Surrogate-model predictions

1. wurtzite AlN, oxygen interstitial migration, doubly positive: ML-estimated HSE06 migration barrier 2.41 eV
2. β-Ga2O3 [C2/m], indium substitutional on gallium next to an interstitial vanadium atom: ML-estimated HSE06 (remark: shallow levels aren't counted) trap level Et − Ev (3+/2+) 1.87 eV
3. C [Fd-3m], Bi on C's site next to Ru on C's site: surrogate HSE06 association energy (Bi_C (q = -1) + Ru_C (q = 0) → (Bi_C–Ru_C) (q = -1), energy released on pairing) 2.63 eV
4. 2H-WSe2 [P63/mmc], Be on W's site next to interstitial vanadium (V, which isn't a vacancy): surrogate HSE06 (remark: shallow levels aren't counted) trap level Et − Ev (0/-) 0.53 eV